Neural-network predictions for materials that may not exist (not first-principles results)

MgTi2AlP3W2O18 (space group P-1)
functional: ML-r²SCAN+U
C12: 108 GPa